Estimated by a model fitted to DFT

[ML-HSE06 hybrid DFT] alpha-quartz SiO2 (space group P3221), Ge on Si's site next to Y on Si's site (remark: shallow levels aren't counted): transition level below conduction band (0/-1) = 5.69 eV
[surrogate HSE06 hybrid DFT] ordered zincblende In0.5Ga0.5As, interstitial Ru (Ru(i)) diffusion, net charge +4: migration barrier = 1.45 eV
[surrogate HSE06 hybrid DFT] hafnon (hafnium silicate), Y at the Hf position next to a Si vacancy: binding energy (positive if they attract) (Y_Hf(-1) + v_Si(-4) → Y_Hf–v_Si(-5)) = -1.14 eV
[ML-predicted HSE06 hybrid DFT] α-quartz germanium dioxide, interstitial W (W(i)) diffusion, net charge 0: migration barrier = 1.61 eV
[surrogate r2SCAN meta-GGA] ZrO2 (space group P21/c), Na migration by the interstitial mechanism, monoclinic, charge +1: migration barrier = 2.35 eV
[surrogate r2SCAN meta-GGA] bcc tungsten, diffusion of W-site P via W vacancies: migration barrier = 1.87 eV
[estimated HSE06 hybrid DFT] cubic MgO (magnesium oxide) (space group Fm-3m), K at the Mg position next to Sr at the Mg position (remark: shallow levels aren't counted): transition level above valence band (+1/0) = 0.58 eV
[ML-estimated r2SCAN meta-GGA] rhombohedral lanthanum aluminate, interstitial Mn (Mn(i)) diffusion, triply positive: migration barrier = 1.53 eV
[ML-estimated r2SCAN meta-GGA] 3C-silicon carbide, interstitial vanadium diffusion, doubly positive: migration barrier = 2.78 eV
[surrogate r2SCAN meta-GGA] fcc gold, diffusion of Au-site Sn via Au vacancies: migration barrier = 0.68 eV
[ML-HSE06 hybrid DFT] bixbyite indium oxide (space group Ia-3), Cl at the O position next to Mn at the In position: binding energy (positive if they attract) (Cl_O(+1) + Mn_In(+1) → Cl_O–Mn_In(+2)) = -0.38 eV
[ML-HSE06 hybrid DFT] InGaZnO4 (space group P2/m), W on Zn's site next to interstitial Be, an ordered alloy (remark: shallow levels aren't counted): transition level above valence band (+2/+1) = 2.84 eV
[surrogate HSE06 hybrid DFT] monoclinic HfO2 (space group P21/c), Mg on Hf's site next to interstitial Mn: binding energy (positive if they attract) (between neutral defects) = 5.5 eV
[ML-estimated HSE06 hybrid DFT] cubic scandium oxide (space group Ia-3), Be at the Sc position next to S at the O position: binding energy (positive if they attract) (between neutral defects) = 2.26 eV
[surrogate HSE06 hybrid DFT] sphalerite-type cadmium telluride, Cr at an interstitial site next to Cr at an interstitial site: binding energy (positive if they attract) (Cr_i(+1) + Cr_i(+1) → Cr_i–Cr_i(+2)) = 0.19 eV
[estimated HSE06 hybrid DFT] wurtzite gallium nitride (space group P63mc), In at the Ga position next to Cr at an interstitial site (remark: shallow levels aren't counted): transition level above valence band (+1/0) = 2.76 eV
[surrogate HSE06 hybrid DFT] cuprite cuprous oxide, I at the O position next to Mg at the Cu position (remark: shallow levels aren't counted): transition level above valence band (+2/0) = 0.7 eV
[ML-estimated HSE06 hybrid DFT] ZB indium phosphide, Sc at the In position next to Sn at the In position: binding energy (positive if they attract) (between neutral defects) = -0.01 eV
[surrogate r2SCAN meta-GGA] YOF (space group R-3m), S migration by the interstitial mechanism, rhombohedral, charge -2: migration barrier = 1.57 eV
[surrogate HSE06 hybrid DFT] 2H-MoS2 (space group P63/mmc), Be on Mo's site next to Be on Mo's site: binding energy (positive if they attract) (Fermi level at the conduction band's bottom) = -1.36 eV
[ML-HSE06 hybrid DFT] 2H-tungsten disulfide, S vacancy next to Mn at an interstitial site: binding energy (positive if they attract) (v_S(0) + Mn_i(+1) → v_S–Mn_i(+1)) = 1.94 eV
[estimated HSE06 hybrid DFT] alpha-alumina, P at the Al position next to Zn at the Al position: binding energy (positive if they attract) (P_Al(+2) + Zn_Al(-1) → P_Al–Zn_Al(+1)) = 1.14 eV
[ML-HSE06 hybrid DFT] β-silicon nitride, Sn at the Si position next to Sr at the Si position: binding energy (positive if they attract) (between neutral defects) = 0.4 eV
[ML-predicted HSE06 hybrid DFT] BN (space group F-43m), F on N's site next to Fe on B's site: binding energy (positive if they attract) (F_N(0) + Fe_B(0) → F_N–Fe_B(0)) = 3.03 eV